ML-r²SCAN predicts that Cs2W2O6·H2O in Pbcm has a hole effective mass mp* of 10.7 m_0.
ML-r²SCAN gives KNaCdP2O7 in P21/c a hole effective mass mp* of 6.7 m_0.
ML-r²SCAN+rVV10 gives InGaHfCl6 in P312 a hole effective mass mp* of 1.29 m_0.
ML-r²SCAN+rVV10 gives CaCl2·H2O in Pnma a hole effective mass mp* of 2.28 m_0.